Calculated results with some random noise added

approximate hybrid DFT (HSE06) predicts that the complex formed by a C-on-Si substitution and a P-on-Si substitution in beta-trisilicon tetranitride (remark: C_Si–P_Si(-5) can rearrange into a lower defect; C_Si–P_Si(-5) has rearranged away from the named sites; the host may rearrange around C_Si–P_Si(-5); C_Si–P_Si(-5) may not be converged; some electrons of C_Si–P_Si(-5) may be the host's own) has a (5-/3-) defect level above the top of the valence band of 5.56 eV.

approximate hybrid DFT (HSE06) gives the complex formed by a Ca-on-Zr substitution and an O monovacancy in monoclinic zirconium oxide in #14 (remark: the host may rearrange around Ca_Zr–v_O(+2); a lower state of Ca_Zr–v_O(+2) may be missing) a (0/2+) defect level above the top of the valence band of 1.28 eV.

approximate hybrid DFT (HSE06) predicts that the complex formed by a B-on-Ga substitution and a Be-on-Ga substitution in wurtzite gallium(III) nitride has an acceptor ionization energy (1-/0) of 0.79 eV.

approximate hybrid DFT (HSE06) predicts that the complex formed by a F-on-O substitution and an O monovacancy in zircon (ZrSiO$_{4}$) has a (1-/1+) defect level above the top of the valence band of 5.07 eV.

approximate hybrid DFT (HSE06) predicts that the complex formed by an O monovacancy and interstitial H in monoclinic hafnium dioxide in #14 (remark: at or just beyond a band edge in HSE06) has a (3-/2-) defect level above the top of the valence band of 5.25 eV.

approximate hybrid DFT (HSE06) gives Al on Hf's site next to Sr on Hf's site in HfZrO4 in Pc (an ordered alloy) (remark: the host may rearrange around Al_Hf–Sr_Hf(-1)) a (3-/1-) defect level above the top of the valence band of 1.34 eV.

approximate hybrid DFT (HSE06) gives the complex formed by a Li-on-Zn substitution and interstitial H in zinc-blende ZnSe in #216 a (2-/0) defect level above the top of the valence band of 1.92 eV.

approximate hybrid DFT (HSE06) gives Sn on Si's site next to interstitial N in diamond cubic Si in Fd-3m a (0/1+) defect level above the top of the valence band of 0.85 eV.

approximate hybrid DFT (HSE06) gives the complex formed by a Cl-on-S substitution and a S monovacancy in 2H-molybdenum(IV) sulfide in #194 (remark: Cl_S–v_S(+1) has its parts in two layers) a (0/1+) defect level above the top of the valence band of 0.3 eV.

approximate hybrid DFT (HSE06) gives a Mg monovacancy in magnesia in #225 a (1+/2+) defect level above the top of the valence band of -0.1 eV.

approximate hybrid DFT (HSE06) predicts that the complex formed by a Zn-on-Ga substitution and interstitial H in 3C-gallium(III) phosphide has a (2-/0) defect level above the top of the valence band of 1.3 eV.

approximate hybrid DFT (HSE06) gives the complex formed by a Na-on-Ca substitution and a Ca monovacancy in calcium difluoride in #225 (remark: Na_Ca–v_Ca(-3) may not be converged) a (3-/2-) defect level above the top of the valence band of 2.18 eV.

approximate hybrid DFT (HSE06) gives the complex formed by a Zn-on-Ga substitution and a Ga monovacancy in CuAu-I ordered In$_{0.5}$Ga$_{0.5}$As (an ordered alloy) (remark: Zn_Ga–v_Ga(-2) is lower with its parts further apart; the host may rearrange around Zn_Ga–v_Ga(-2); Zn_Ga–v_Ga can rearrange into a lower defect; at or just beyond a band edge in HSE06) a (3-/2-) defect level above the top of the valence band of 0.66 eV.

approximate hybrid DFT (HSE06) predicts that the complex formed by a Hf-on-Al substitution and an O-on-N substitution in wurtzite aluminium nitride has a (2-/1-) defect level above the top of the valence band of 5.74 eV.

approximate hybrid DFT (HSE06) predicts that C on O's site in alpha-Al2O3 in R-3c has an acceptor ionization energy (1-/0) of 3.59 eV.

approximate hybrid DFT (HSE06) gives the complex formed by a Nb-on-Sn substitution and a Sn monovacancy in rutile stannic oxide in #136 (remark: Nb_Sn–v_Sn(+1) can rearrange into a lower defect; the host may rearrange around Nb_Sn–v_Sn(+1); the host may rearrange around Nb_Sn–v_Sn(0); Nb_Sn–v_Sn can rearrange into a lower defect) a (0/1+) defect level above the top of the valence band of 1.36 eV.

approximate hybrid DFT (HSE06) predicts that the complex formed by a Si monovacancy and interstitial H in zinc-blende Si$_{0.5}$Ge$_{0.5}$ (an ordered alloy) has a (3-/2-) defect level above the top of the valence band of 1.66 eV.

approximate hybrid DFT (HSE06) predicts that the complex formed by an O-on-C substitution and an O-on-C substitution in 4H-carborundum has an acceptor ionization energy (1-/0) of 3.22 eV.

approximate hybrid DFT (HSE06) predicts that the complex formed by an Al-on-Si substitution and an O monovacancy in disilicon dinitride oxide in #36 (remark: at or just beyond a band edge in HSE06) has a (2-/1-) defect level above the top of the valence band of 6.37 eV.

approximate hybrid DFT (HSE06) gives Ga on Si's site next to Mg on Si's site in alpha-quartz SiO2 in P3221 (remark: Ga_Si–Mg_Si(-3) may not be converged) a (3-/2-) defect level above the top of the valence band of 4.67 eV.

approximate hybrid DFT (HSE06) predicts that the complex formed by an Al-on-Si substitution and a P-on-Si substitution in hafnium orthosilicate in #141 has a (0/1+) defect level above the top of the valence band of 0.12 eV.

approximate hybrid DFT (HSE06) predicts that the complex formed by a Ge-on-La substitution and a Si-on-La substitution in hexagonal lanthanum(III) oxide in #164 (remark: some electrons of Ge_La–Si_La(-4) may be the host's own; Ge_La–Si_La(-4) may not be converged; the host may rearrange around Ge_La–Si_La(-4)) has a (4-/2-) defect level above the top of the valence band of 5.14 eV.

approximate hybrid DFT (HSE06) predicts that the complex formed by a Ga substitutional and a Ga substitutional in diamond-cubic germanium in #227 (remark: Ga_Ge–Ga_Ge(0) may not be converged; Ga_Ge–Ga_Ge(-1) may not be converged) has an acceptor ionization energy (1-/0) of 0.36 eV.

approximate hybrid DFT (HSE06) predicts that the complex formed by a Ca-on-La substitution and an O monovacancy in rhombohedral perovskite lanthanum aluminum oxide has a (0/1+) defect level above the top of the valence band of 3.9 eV.

approximate hybrid DFT (HSE06) gives an Al monovacancy in cubic aluminium arsenide (remark: v_Al can rearrange into a lower defect) a (2-/1-) defect level above the top of the valence band of 0.98 eV.

approximate hybrid DFT (HSE06) predicts that F on O's site next to a vacancy of Be in wurtzite BeO in P63mc has a (3-/1-) defect level above the top of the valence band of 9.33 eV.

approximate hybrid DFT (HSE06) gives the complex formed by As on the B site and a Si-on-B substitution in cubic boron monoarsenide an acceptor ionization energy (1-/0) of 1.21 eV.

approximate hybrid DFT (HSE06) gives the complex formed by a C-on-B substitution and a N monovacancy in hexagonal boron nitride (remark: C_B–v_N can rearrange into a lower defect) a (1+/2+) defect level above the top of the valence band of 0.8 eV.

approximate hybrid DFT (HSE06) predicts that the complex formed by an Al substitutional and an O substitutional in cubic diamond (carbon) has a (2-/1-) defect level above the top of the valence band of 4.57 eV.

approximate hybrid DFT (HSE06) predicts that Cu on Ga's site next to Sn on Ga's site in zinc-blende GaAs in F-43m (remark: at or just beyond a band edge in HSE06) has a (0/1+) defect level above the top of the valence band of 0.24 eV.

approximate hybrid DFT (HSE06) predicts that Nb on Ti's site next to Y on Ti's site in anatase TiO2 in I41/amd (remark: the host may rearrange around Nb_Ti–Y_Ti(+2)) has a (1+/2+) defect level above the top of the valence band of 0.56 eV.

approximate hybrid DFT (HSE06) predicts that a vacancy of W next to interstitial H in 2H-WS2 in P63/mmc has an acceptor ionization energy (1-/0) of 0.16 eV.